Values estimated by a neural network (not simulated directly)

crystal	space group	theory	longitudinal elastic wave velocity (v_l) [km/s]
Mg4FeCo6PdPt2	P4/nmm, #129	ML-r2SCAN	4.97